Rough figures, taken from calculations and perturbed at random

At the approximate hybrid DFT (HSE06) level, calcium on the aluminum site next to silicon on the aluminum site in wurtzite AlN shows a pairing energy (positive if bound) for neutral defects of 5.41 eV.
According to approximate hybrid DFT (HSE06), N on C's site next to a vacancy of Si in 4H-SiC in P63mc (remark: N_C–v_Si can rearrange into a lower defect; v_Si(-4) may not be converged; v_Si can rearrange into a lower defect) has a pairing energy (positive if bound) for n-type limit, EF = Ec of 3.83 eV.
According to approximate hybrid DFT (HSE06), zirconium on the hafnium site next to lithium in an interstitial position in monoclinic HfO2 in P21/c (remark: some electrons of Zr_Hf–Li_i(0) may be the host's own) has a pairing energy (positive if bound) for neutral defects of 0.08 eV.
At the approximate hybrid DFT (HSE06) level, magnesium on the gallium site next to fluorine in an interstitial position in alpha-GaN (remark: Mg_Ga–F_i can rearrange into a lower defect; F_i can rearrange into a lower defect) shows a pairing energy (positive if bound) for p-type limit, EF = Ev of 1.14 eV.